Machine-learning estimates, not calculations

diamond cubic Si (space group Fd-3m), Bi on Si's site next to Ta on Si's site | ML-HSE06 | pairing energy (energy cost of separating the pair) for (Bi_Si–Ta_Si)⁰ from Bi_Si⁰ + Ta_Si⁰: 0.53 eV
c-BAs, Be substitutional on B next to a Fe substitutional on B (Be_B–Fe_B) | ML-HSE06 | pairing energy (energy cost of separating the pair) for Fermi level at the valence band maximum: 0.53 eV
tetragonal SrTiO3, Ca substitutional on Ti next to a Ga substitutional on Ti (Ca_Ti–Ga_Ti) | ML-HSE06 | pairing energy (energy cost of separating the pair) for Fermi level in the middle of the gap: -0.14 eV
gallium antimonide (GaSb), Ag substitutional on Ga next to a Be substitutional on Ga (Ag_Ga–Be_Ga) | ML-HSE06 | pairing energy (energy cost of separating the pair) for neutral pair from neutral constituents: 0.13 eV
gallium arsenide (GaAs), N substitutional on As next to a W substitutional on Ga (N_As–W_Ga) | surrogate HSE06 | pairing energy (energy cost of separating the pair) for (N_As–W_Ga)⁻¹ from N_As⁰ + W_Ga⁻¹: 0.64 eV
ceria (CeO2) (space group Fm-3m), Ca substitutional on Ce next to interstitial Be (Ca_Ce–Be_i) | surrogate HSE06 | pairing energy (energy cost of separating the pair) for (Ca_Ce–Be_i)⁺² from Ca_Ce⁰ + Be_i⁺²: 0.59 eV
CuAu-I ordered InGaAs2 (space group P-4m2), Sn on Ga's site next to W on In's site, an ordered alloy | estimated HSE06 | pairing energy (energy cost of separating the pair) for Fermi level at the valence band maximum: -0.58 eV
3C-SiC (space group F-43m), As substitutional on Si next to a Ga substitutional on C (As_Si–Ga_C) | ML-estimated HSE06 | pairing energy (energy cost of separating the pair) for (As_Si–Ga_C)⁺² from As_Si⁺¹ + Ga_C⁺¹: 0.13 eV